# Neural-network predictions for materials that may not exist

1. a-Si0.63Al0.37O1.815: an ML model of a learned potential density 2.4 g/cm³
2. KBeP (P4/nmm), K on Be's site: ML-hybrid DFT (HSE06) (remark: further charges may be stable) transition level above valence band (0/-1) 0.4 eV
3. amorphous As22Ga3Se75: ML-r²SCAN+rVV10 (remark: a learned potential made the glass) formation energy 0.0 eV/atom
4. Si0.8In0.2O1.9 on top of GaSb: ML-r²SCAN with hybrid band edges (remark: a learned potential made the glass; this method failed a lab check) electron barrier 2.0 eV